These calculated values have been blurred a little, so none is exact

Formula, Space group, System, Method, Remark, Result
c-In2O3, -, C_{O}–Si_{In} center, approximate HSE, C_O–Si_In(+3) has rearranged away from the named sites; at or just beyond a band edge in HSE06, ε(0/3+) − Ev 2.54 eV
θ-Al2O3, -, "zinc–vacancy pair moving on the aluminum sublattice, -4 charge state", approximate HSE, "The guest and the vacancy have formal charges of one sign, so they may repel, and be kept together only by the definition", ΔEm ([0 1 0] direction) 2.71 eV
β-Si3N4, "P63/m, No. 176", C_{N}–v_{N} center, approximate HSE, -, "pair binding energy (C_{N}^- + v_{N}^2- → (C_{N}–v_{N})^3-, > 0 is attractive) -0.89 eV"
monoclinic ZrO2, P21/c, Ga on Zr's site next to Si on Zr's site, approximate HSE, the host may rearrange around Ga_Zr–Si_Zr(+1), ε(0/+) − Ev 0.97 eV
GaN, -, Ca_{Ga}–P_{N} center, approximate HSE, Ca_Ga–P_N(+5) can rearrange into a lower defect; Ca_Ga–P_N(+5) may not be converged; Ca_Ga–P_N can rearrange into a lower defect, Ec − ε(+/5+) 2.9 eV
4H-SiC, -, Mg_{Si}–C_{i} center, approximate HSE, Mg_Si–C_i(+2) can rearrange into a lower defect; Mg_Si–C_i can rearrange into a lower defect, ε(+/2+) − Ev 0.7 eV
monoclinic HfO2, P21/c, Zr on Hf's site next to interstitial O, approximate HSE, -, "pair binding energy (Fermi energy at the conduction band edge, > 0 is attractive) 0.08 eV"
fluorite-type CaF2, -, "B_{i} diffusion, -1 charge state, unpaired electrons: 2", approximate HSE, -, 3D migration barrier 0.99 eV
rhombohedral LaAlO3, "R-3c, No. 167", N_{O}–v_{La} center, approximate HSE, -, "pair binding energy (N_{O}^0 + v_{La}^3- → (N_{O}–v_{La})^3-, > 0 is attractive) 0.35 eV"
AlN, -, Ge_{Al}–Zr_{Al} center, approximate HSE, the host may rearrange around Ge_Al–Zr_Al(-2), ε(2−/−) − Ev 4.83 eV
HfZrO4, "Pc, No. 7", "F_{O}–W_{Hf} center, ordered alloy", approximate HSE, -, ε(2+/3+) − Ev 2.73 eV
α-quartz SiO2, P3221, Sn on Si's site next to a vacancy of O, approximate HSE, the host may rearrange around Sn_Si–v_O(-2), ε(2−/−) − Ev 7.04 eV
β-Ga2O3, C2/m, Cl on O's site next to Li on Ga's site, approximate HSE, the host may rearrange around Cl_O–Li_Ga(+2), "pair binding energy (Cl_{O}^+ + Li_{Ga}^+ → (Cl_{O}–Li_{Ga})^2+, > 0 is attractive) 0.79 eV"
tetragonal SrTiO3, -, "Au_{i} diffusion, +3 charge state", approximate r²SCAN, "r2SCAN's barrier changed by -0.31 eV from the smaller supercell to the larger, so it may not be converged in the cell's size", 3D migration barrier 2.95 eV
MgO, -, Al_{Mg}–F_{O} center, approximate HSE, -, "pair binding energy (Al_{Mg}^+ + F_{O}^+ → (Al_{Mg}–F_{O})^2+, > 0 is attractive) -0.33 eV"
diamond cubic Si, Fd-3m, Zn on Si's site next to interstitial Cu, approximate HSE, -, "pair binding energy (neutral defects, > 0 is attractive) 1.54 eV"
zinc-blende GaAs, F-43m, B on Ga's site next to B on Ga's site, approximate HSE, -, "pair binding energy (B_{Ga}^0 + B_{Ga}^0 → (B_{Ga}–B_{Ga})^0, > 0 is attractive) 0 eV"
InGaZnO4, "P2/m, No. 10", "Mg_{Zn}–v_{In} center, ordered alloy", approximate HSE, Mg_Zn–v_In(-2) can rearrange into a lower defect; Mg_Zn–v_In can rearrange into a lower defect, "pair binding energy (Mg_{Zn}^0 + v_{In}^2- → (Mg_{Zn}–v_{In})^2-, > 0 is attractive) -0.04 eV"
2H-WS2, P63/mmc, C on S's site next to Ta on W's site, approximate HSE, -, "pair binding energy (Fermi energy at the valence band edge, > 0 is attractive) -0.04 eV"
zinc-blende SiGe, -, "Sb_{Si}–v_{Ge} center, ordered alloy", approximate HSE, Sb_Si–v_Ge(0) can rearrange into a lower defect; Sb_Si–v_Ge can rearrange into a lower defect; v_Ge(0) can rearrange into a lower defect, "pair binding energy (neutral defects, > 0 is attractive) 1.85 eV"